Estimated by a model fitted to DFT

Formula  Functional  Remark  Result
hexagonal dihafnium sulfide (10-10)/tetragonal niobium arsenide (101)  surrogate r2SCAN+rVV10  -  work of interfacial separation 3.21 J m⁻²
orthorhombic Y4C5(010)/rhombohedral yttrium iodide (0001)  surrogate r2SCAN+rVV10  this method failed a lab check: work of separation  work of interfacial separation 0.46 J m⁻²
hexagonal samarium(0001)/cubic MgAu(100)  surrogate r2SCAN+rVV10  -  work of interfacial separation 2.78 J m⁻²
hexagonal Ta2GaC(0001)/hexagonal tantalum digermanide (10-11)  surrogate r2SCAN+rVV10  -  work of interfacial separation 4.27 J m⁻²
P63/mmc Ta2AlC(0001) on Pm-3m LaPb3(100)  surrogate r2SCAN+rVV10  -  work of interfacial separation 2.81 J m⁻²
cubic aluminum(100)/hexagonal vanadium phosphide (10-10)  surrogate r2SCAN+rVV10  -  work of interfacial separation 2.09 J m⁻²
cubic TiIr3(100)/orthorhombic Ca3Ti2O7(100)  surrogate r2SCAN+rVV10  this method failed a lab check: work of separation  work of interfacial separation 2.28 J m⁻²
hexagonal osmium(10-10)/tetragonal barium titanate (100)  surrogate r2SCAN+rVV10  this method failed a lab check: work of separation  work of interfacial separation 2.69 J m⁻²
P6/mmm FeSn(0001) on Cmc21 Al4CO4(110)  surrogate r2SCAN+rVV10  this method failed a lab check: work of separation  work of interfacial separation 0.89 J m⁻²
Aem2 Ta3S2(010) on I4/mmm WSi2(001)  surrogate r2SCAN+rVV10  -  work of interfacial separation 0.86 J m⁻²
orthorhombic iridium monosilicide (011)/rhombohedral RbErS2(0001)  surrogate r2SCAN+rVV10  this method failed a lab check: work of separation  work of interfacial separation 0.34 J m⁻²
copper(001)/strontium fluoride (111) (fluorite type) interface  surrogate r2SCAN+rVV10  this method failed a lab check: a work of adhesion's change between two substrates  work of separation (WoS) 0.49 J m⁻²